a Li2O (111)/Na2HgO2 (001) junction was studied in ML-r²SCAN+rVV10 with HSE06 band edges, where its valence offset (film less substrate) equals 0.09 eV.

a PbSe (100)/BP (110) junction was studied in ML-r²SCAN+rVV10 with HSE06 band edges, where its valence offset (film less substrate) equals 0.46 eV.

Within ML-r²SCAN+rVV10 with HSE06 band edges, a Ba3As14 (010)/Si (110) junction is found to have a valence offset (film less substrate) of -0.56 eV.

Within ML-r²SCAN+rVV10 with HSE06 band edges, Pnma SrTa2O6(001) on Fd-3m Ge(110), fit 2 is found to have a valence offset (film less substrate) of -4.46 eV.

Within ML-r²SCAN+rVV10 with HSE06 band edges, I4/mmm Ba4As2O(001) on Ia-3 Tm2O3(110) (remark: 4f levels left out) is found to have a valence offset (film less substrate) of 3.28 eV.

a TiO2 (100) [P42/mnm]/CaCd2Sb2 (0001) junction was studied in ML-r²SCAN+rVV10 with HSE06 band edges, where its valence offset (film less substrate) equals -3.26 eV.

Within ML-r²SCAN+rVV10 with HSE06 band edges, a MgTe (10-10)/WSe2 (0001) junction, lattice match 2 is found to have a valence offset (film less substrate) of -0.72 eV.

Within ML-r²SCAN+rVV10 with HSE06 band edges, a CeO2 (111)/B (10-11) junction is found to have a valence offset (film less substrate) of -2.54 eV.